Surrogate-model predictions

Within ML-r2SCAN+rVV10, P63/mmc Cr2AlC(0001) on I-42d CuGaSe2(103) (remark: this method failed a lab check: work of separation) is found to have a work of separation of 2.88 J/m².
Within ML-r2SCAN+rVV10, the P4/nmm InBi (001)/Cmcm VB (010) interface is found to have a work of separation of 2.59 J/m².
the Cmcm ScGe (001)/I4<sub>1</sub>/amd TiO<sub>2</sub> (101) interface was studied in ML-r2SCAN+rVV10 (remark: this method failed a lab check: work of separation), where its work of separation equals 1.47 J/m².
Cmcm ScGe(001) on P42/mbc SeO2(100) was studied in ML-r2SCAN+rVV10 (remark: this method failed a lab check: work of separation), where its work of separation equals 1.37 J/m².
the P6<sub>3</sub>/mmc Er (0001)/I4/mcm CoSn<sub>2</sub> (100) interface was studied in ML-r2SCAN+rVV10, where its work of separation equals 2.76 J/m².
the R-3c LaCuO<sub>3</sub> (01-12)/I4/mmm TiAl<sub>3</sub> (001) interface was studied in ML-r2SCAN+rVV10, where its work of separation equals 6.99 J/m².
Within ML-r2SCAN+rVV10, the R-3 MgTiO<sub>3</sub> (0001)/P-3m1 Ag<sub>2</sub>BaS<sub>2</sub> (0001) interface is found to have a work of separation of 0.92 J/m².
the P6<sub>3</sub>mc GaN (10-10)/I4/mmm Ca<sub>2</sub>ZnN<sub>2</sub> (110) interface was studied in ML-r2SCAN+rVV10, where its work of separation equals 1.3 J/m².